compound & theory & remark & result \\
\hline
Si0.71875Ge0.28125/Si0.90625Ge0.09375 on Ge(001) & ML-HSE06 + spin-orbit coupling & this method failed a lab check & hole barrier from Si$_{0.71875}$Ge$_{0.28125}$ into Si$_{0.90625}$Ge$_{0.09375}$ 0.08 eV \\
junction between CdS$_{0.0625}$Se$_{0.625}$Te$_{0.3125}$ and In$_{0.9375}$Ga$_{0.0625}$P$_{0.625}$Sb$_{0.375}$ on a (110) GaSb substrate & ML-HSE06 + spin-orbit coupling & this method failed a lab check & hole barrier from CdS$_{0.0625}$Se$_{0.625}$Te$_{0.3125}$ into In$_{0.9375}$Ga$_{0.0625}$P$_{0.625}$Sb$_{0.375}$ -0.58 eV \\
junction between AlAs$_{0.5625}$Sb$_{0.4375}$ and GaAs$_{0.3125}$P$_{0.5}$Sb$_{0.1875}$ on a (001) GaAs substrate & ML-HSE06 + spin-orbit coupling & this method failed a lab check & hole barrier from AlAs$_{0.5625}$Sb$_{0.4375}$ into GaAs$_{0.3125}$P$_{0.5}$Sb$_{0.1875}$ 0.09 eV \\
junction between In$_{0.25}$Al$_{0.125}$Ga$_{0.625}$As and Hg$_{0.0625}$Zn$_{0.9375}$Se$_{0.875}$Te$_{0.125}$ on a (110) In$_{0.6875}$Ga$_{0.3125}$P substrate & ML-HSE06 + spin-orbit coupling & this method failed a lab check & hole barrier from In$_{0.25}$Al$_{0.125}$Ga$_{0.625}$As into Hg$_{0.0625}$Zn$_{0.9375}$Se$_{0.875}$Te$_{0.125}$ 0.64 eV \\